Approximate values from a learned model (not first-principles results).

[ML-r2SCAN] Zr2CuGa3 in R-3m, No. 166: ωp = 3.46 eV
[ML-r2SCAN] SrMg3Sc4Al2Ga8 in C222, No. 21: ωp = 3.59 eV
[ML-r2SCAN] CeRuRh in R-3m, No. 166: ωp = 2.51 eV
[ML-r2SCAN] ZrBa3 in R-3m, No. 166: ωp = 1.63 eV
[ML-r2SCAN] FeCo7 in Im-3m, No. 229: ωp = 7.31 eV
[ML-r2SCAN+rVV10] CuGeSbTe in R3m, No. 160: ωp = 1.81 eV
[ML-r2SCAN] Ba7Co7Mo2Pd3Pt15 in P4/mmm, No. 123: ωp = 2.38 eV
[ML-r2SCAN] SrCaRu2Ge2 in P4mm, No. 99: ωp = 1.80 eV